Formula & Symmetry & Case & Method & Remark & Result \\
\hline
Mn$_2$HfWO$_8$ (manganese hafnium tungsten oxide) & P2$_1$/m & (10$\bar{2}$) surface, from the bulk band edges & ML-HSE06 & - & IP 7.63 eV \\
amorphous Ge$_{24}$As$_8$Sb$_{10}$Se$_{58}$ (at.%) & - & - & ML-r2SCAN+D3 & a learned potential made the glass & formation energy -0.15 eV/atom \\
Y$_6$BSe$_3$S$_2$ & C2/m & (100) surface & ML-r2SCAN & - & electron work function 2.65 eV \\
intermetallic Rb$_2$BaAu$_4$ & R$\bar{3}$m & - & ML-r2SCAN & - & average linear thermal expansivity at room temperature 25.9 ppm/K \\
amorphous Zr40Ca19Hf30Cu11 & - & - & ML-r2SCAN & a learned potential made the glass & material density 7.16 g/cm3 \\
Ta$_3$SiTe$_6$ in bilayer form & - & - & ML-r2SCAN+rVV10 & this method failed a lab check & W$_{sep}$ 0.362 J/m^2 \\
metallic rhodium & P6$_3$/mmc & Mg at infinite dilution & ML-r2SCAN & - & solution energy E$_{sol}$ (elemental solute reference) -0.76 eV \\
In$_{0.9375}$Ga$_{0.0625}$As$_{0.5}$P$_{0.5}$/In$_{0.875}$Al$_{0.125}$As$_{0.4375}$P$_{0.5625}$ heterojunction, (001) orientation, at the in-plane lattice constant of Al$_{0.0625}$Ga$_{0.9375}$Sb & - & - & ML-HSE06+SOC & this method failed a lab check & conduction-band offset (In$_{0.875}$Al$_{0.125}$As$_{0.4375}$P$_{0.5625}$ minus In$_{0.9375}$Ga$_{0.0625}$As$_{0.5}$P$_{0.5}$) 0.19 eV \\
La$_3$ThSb$_4$S & P3$_1$12 & - & ML-r2SCAN, quasi-harmonic to first order & - & direction-averaged linear expansion coefficient α$_L$(300 K) computed with the r2SCAN functional 10.8 ppm/K \\
NaSr$_4$Se$_2$B$_8$O$_{18}$ICl$_2$ & P4$_2$nm & - & ML-r2SCAN & - & predicted E$_g$ 2.91 eV \\
amorphous Hf$_{0.67}$Si$_{0.33}$O$_{1.33}$N$_{0.44}$ & - & - & ML-r2SCAN with HSE06's shift & a learned potential made the glass; this method failed a lab check & predicted optical band gap (Tauc) 4.17 eV \\
Ca$_2$HfSi$_7$Te$_3$N$_{10}$ & P$\bar{1}$ & - & ML-r2SCAN & - & electronic contribution to the dielectric constant from r2SCAN 5.31 \\
Ca$_5$Sn$_2$As$_6$ (calcium tin arsenide) & Pbam & point defect $\mathrm{H_{i}}$, under the most favorable growth conditions for the defect & ML-r2SCAN+rVV10 with HSE06 band edges & further charges may be stable & defect formation energy E^f for a mid-gap Fermi level 1.19 eV \\
bilayer AgBiP2Te6 & - & - & ML-r2SCAN+rVV10 & this method failed a lab check & W$_{sep}$ 0.297 J/m^2 \\
CuPN$_2$(100) on cubic GeTe(111) & - & - & ML-r2SCAN+rVV10 with HSE06 band edges & - & valence-band offset (CuPN$_2$ minus GeTe) -1.32 eV \\
Mo21S8 & I4/m & Mo and S on each other's sites, charge: 0 & ML-r2SCAN & - & defect formation energy E$_{form}$ of a closely spaced antisite pair 2.21 eV \\